Machine-learning estimates, not calculations

Formula	Symmetry	Case	Method	Migration barrier [eV]
Y3Al5O12	Ia-3d	N_O–V_O complex with charge +3, garnet	ML-predicted HSE06	1.33